Estimated by a model fitted to DFT

[ML-HSE06 hybrid DFT] monoclinic HfO2 (space group P21/c), W on Hf's site next to W on Hf's site (remark: shallow levels aren't counted): (−2/−3) defect level above the top of the valence band = 5.51 eV
[ML-estimated HSE06 hybrid DFT] 3C-SiC (space group F-43m), Co on Si's site next to Se on Si's site (remark: shallow levels aren't counted): (+2/+1) defect level above the top of the valence band = 0.41 eV
[ML-estimated HSE06 hybrid DFT] rutile tin(IV) oxide, Ga_Sn-P_Sn pair (remark: shallow levels aren't counted): (+1/0) defect level above the top of the valence band = 0.64 eV
[ML-HSE06 hybrid DFT] hafnium zirconate (space group Pc, No. 7), P_O-H_i pair, ordered arrangement of the alloy atoms (remark: shallow levels aren't counted): (+2/0) defect level above the top of the valence band = 2.47 eV
[ML-estimated HSE06 hybrid DFT] alpha-Al2O3 (space group R-3c), Ag on Al's site next to F on O's site (remark: shallow levels aren't counted): (−1/−3) defect level above the top of the valence band = 7.83 eV
[estimated HSE06 hybrid DFT] elemental silicon, In_Si-Mn_i pair (remark: shallow levels aren't counted): (+1/0) defect level above the top of the valence band = 0.84 eV
[estimated HSE06 hybrid DFT] monoclinic zirconium(IV) oxide (space group P2_1/c, No. 14), W_Zr-Be_i pair (remark: shallow levels aren't counted): acceptor ionization energy (0/−1) = 4.62 eV
[surrogate HSE06 hybrid DFT] hexagonal boron nitride, Be_B-Nb_B pair (remark: shallow levels aren't counted): (+1/0) defect level above the top of the valence band = 2.72 eV
[surrogate HSE06 hybrid DFT] cubic yttrium sesquioxide, Sn_Y-C_i pair (remark: shallow levels aren't counted): acceptor ionization energy (0/−1) = 3.45 eV
[surrogate HSE06 hybrid DFT] beta-Ga2O3 (space group C2/m), C on O's site next to N on O's site (remark: shallow levels aren't counted): (+4/+3) defect level above the top of the valence band = 0.95 eV
[ML-predicted HSE06 hybrid DFT] alpha-quartz SiO2 (space group P3221), Ca on Si's site next to interstitial Cu (remark: shallow levels aren't counted): acceptor ionization energy (0/−1) = 2.84 eV
[estimated HSE06 hybrid DFT] indium monophosphide, Ca_In-V_P pair (remark: shallow levels aren't counted): (+2/0) defect level above the top of the valence band = 0.46 eV